Machine-learning estimates, not calculations

{"compound": "h-BN", "space_group": "P6_3/mmc", "system": "P–P complex (PB–PB)", "method": "ML-estimated HSE", "association energy for P_{B}^{0} + P_{B}^{0} -> (P_{B}-P_{B})^{0} (isolated defects minus complex) [eV]": 0.96}